Estimates for ideal, clean interfaces

{"formula": "CoAl(110) bonded to Ni2Si(210)", "xc": "estimated r²SCAN+rVV10", "remark": "this method has passed no lab check, and failed one on pairs that react", "W_sep [J/m^2]": 3.87}
{"formula": "face-centered cubic Pt(100)/rhombohedral CaGa2As2(11-20) stack", "xc": "estimated r²SCAN+rVV10", "remark": "this method failed a lab check: work of separation", "W_sep [J/m^2]": 3.39}
{"formula": "B2 NdZn(100)/3C-Ag(110) stack", "xc": "estimated r²SCAN+rVV10", "W_sep [J/m^2]": 2.17}
{"formula": "hexagonal Zr(0001)/hexagonal MoSe2(0001) stack", "xc": "estimated r²SCAN+rVV10", "remark": "this method failed a lab check: work of separation", "W_sep [J/m^2]": 2.28}
{"formula": "Pm-3m BaNbO3(100) on I-4 Zr3Te(110)", "xc": "estimated r²SCAN+rVV10", "W_sep [J/m^2]": 3.01}
{"formula": "CsCl-type VTc(100)/wurtz-stannite AgCd2GaS4(100) stack", "xc": "estimated r²SCAN+rVV10", "remark": "this method failed a lab check: work of separation", "W_sep [J/m^2]": 2.89}
{"formula": "MgCu2-type ZrW2(110)/cubic KCl(110) stack", "xc": "estimated r²SCAN+rVV10", "remark": "this method failed a lab check: work of separation", "W_sep [J/m^2]": 0.76}
{"formula": "tetragonal TaP(101)/FeSi-type PdGa(111) stack", "xc": "estimated r²SCAN+rVV10", "W_sep [J/m^2]": 3.08}